# Estimates from a network trained on simulations for real and hypothetical materials (not first-principles results)

ML-r2SCAN with HSE06 band edges run on Fe2CuGe2–InGaP2(001) interface (remark: this method failed a lab check) finished: electron injection barrier = 0.83 eV
ML-r2SCAN with HSE06 band edges run on Hf2Ga3–Si(100) interface (remark: this method failed a lab check) finished: electron injection barrier = 0.29 eV